Machine-learning estimates, not calculations

We ran ML-estimated r²SCAN on Co migration by the interstitial mechanism in Y3Al5O12 [Ia-3d] (garnet, charge +2) and found that its migration barrier is 0.71 eV.

When substitutional In on the Ga site neighboring substitutional W on the Ga site in monoclinic Ga2O3 is calculated with ML-predicted HSE, the Eb (In(Ga)^× + W(Ga)^•• ⇌ (In(Ga)–W(Ga))^••, energy cost of separating the pair) is -0.03 eV.

When S migration by the interstitial mechanism in ZrO2 [P21/c] (monoclinic, charge 0) is calculated with ML-HSE, the migration barrier is 1.83 eV.

We ran estimated r²SCAN on Ta hopping between interstitial positions in ordered ferroelectric HfZrO4 (q = +2) and found that its migration barrier is 2.27 eV.

When substitutional F on the O site neighboring substitutional Lu on the La site in A-type La2O3 is calculated with surrogate HSE, the Eb (F(O)′ + Lu(La)^× ⇌ (F(O)–Lu(La))′, energy cost of separating the pair) is 0.18 eV.

We ran surrogate r²SCAN on Co hopping between interstitial positions in ordered zinc-blende SiGe (q = +1) and found that its migration barrier is 0.61 eV.

We ran estimated HSE on Si on S's site next to Y on Mo's site in 2H-MoS2 [P63/mmc] and found that its Eb (Si(S)^× + Y(Mo)′′ ⇌ (Si(S)–Y(Mo))′′, energy cost of separating the pair) is 0.24 eV.

When Ga on Y's site next to interstitial F in cubic Y2O3 [Ia-3] is calculated with ML-estimated HSE (remark: shallow levels aren't counted), the acceptor ionization energy (0/-) is 1.46 eV.